Machine-learning estimates, not calculations

Task: estimate the ML-r2SCAN+rVV10 result for Hf₅Si₃ (0001)/Ac (100).
Answer: work of separation W_sep 2.5 J/m^2

Q: What does ML-r2SCAN+rVV10 give for Ag (100)/SiC₂N₄ (100) (remark: this method failed a lab check: work of separation)?
A: The work of separation W_sep is 0.8 J/m^2.

Task: estimate the ML-r2SCAN+rVV10 result for TiGe₂ (111)/NiAs (101̄1).
Answer: work of separation W_sep 2 J/m^2

Q: What does ML-r2SCAN+rVV10 give for Fe₃Al (111)/Pt₂Ge₃ (100)?
A: The work of separation W_sep is 3.8 J/m^2.

Q: What does ML-r2SCAN+rVV10 give for ThTe (110)/Nb (110)?
A: The work of separation W_sep is 2.6 J/m^2.

Q: What does ML-r2SCAN+rVV10 give for ScB₂ (101̄1)/Ti₃Al (101̄0)?
A: The work of separation W_sep is 3.7 J/m^2.

Q: What does ML-r2SCAN+rVV10 give for I4/mcm CuAl2(211) on R-3m B13C2(0001)?
A: The work of separation W_sep is 3.3 J/m^2.

Q: What does ML-r2SCAN+rVV10 give for MoSe₂ (0001)/hexagonal CdS (101̄0)?
A: The work of separation W_sep is 0.3 J/m^2.

Q: What does ML-r2SCAN+rVV10 give for BiGaO₃ (001)/NaAlF₄ (010)?
A: The work of separation W_sep is 0.4 J/m^2.

Task: estimate the ML-r2SCAN+rVV10 result for CoB (210)/Sm₂O₂Se (011̄1) (remark: this method failed a lab check: work of separation).
Answer: work of separation W_sep 1.2 J/m^2

Q: What does ML-r2SCAN+rVV10 give for Li₂Te (110)/RbO (011)?
A: The work of separation W_sep is 0.3 J/m^2.

Q: What does ML-r2SCAN+rVV10 give for Ti (0001) deposited on GaPO₄ (011̄2) (remark: this method failed a lab check: a work of adhesion's change between two substrates)?
A: The work of separation W_sep is 2.7 J/m^2.

Q: What does ML-r2SCAN+rVV10 give for V₃B₄ (001)/Mo₃Si (100)?
A: The work of separation W_sep is 4.7 J/m^2.

Q: What does ML-r2SCAN+rVV10 give for HfMo₂ (111)/SrPd₅ (112̄1)?
A: The work of separation W_sep is 4.6 J/m^2.

Q: What does ML-r2SCAN+rVV10 give for PrH₂ (110)/SrTiO₃ (110) (remark: this method failed a lab check: work of separation)?
A: The work of separation W_sep is 2 J/m^2.

Q: What does ML-r2SCAN+rVV10 give for LaAsTe (001)/LaSeF (101̄0)?
A: The work of separation W_sep is 0.7 J/m^2.

Q: What does ML-r2SCAN+rVV10 give for Ga (010) deposited on Ca-terminated CaTiO₃ (010) (remark: this method failed a lab check: a work of adhesion's change between two substrates)?
A: The work of separation W_sep is 0.9 J/m^2.

Task: estimate the ML-r2SCAN+rVV10 result for P6/mmm ThIr5(10-10) on Fm-3m NbC(100).
Answer: work of separation W_sep 3.1 J/m^2

Q: What does ML-r2SCAN+rVV10 give for Pd (001) deposited on NbSi₂ (0001) (remark: this method has passed no lab check, and failed one on pairs that react)?
A: The work of separation W_sep is 4.4 J/m^2.

Task: estimate the ML-r2SCAN+rVV10 result for Nb₅Si₃ (101)/monoclinic MoO₂ (101̄).
Answer: work of separation W_sep 2.6 J/m^2

Q: What does ML-r2SCAN+rVV10 give for P-62m TaN(11-20) on P-3m1 Ba3MgNb2O9(01-11) (remark: this method failed a lab check: work of separation)?
A: The work of separation W_sep is 1.8 J/m^2.

Task: estimate the ML-r2SCAN+rVV10 result for Pnma Co2Si(001) on P6/mmm SrAg5(10-10).
Answer: work of separation W_sep 2.1 J/m^2

Task: estimate the ML-r2SCAN+rVV10 result for Zn(0001) on NiSi2(111) (fluorite structure) (remark: this method has passed no lab check, and failed one on pairs that react).
Answer: work of separation W_sep 1.6 J/m^2

Q: What does ML-r2SCAN+rVV10 give for cubic La₂O₃ (110)/AlGaAs₂ (112) [zincblende (110)]?
A: The work of separation W_sep is 1.6 J/m^2.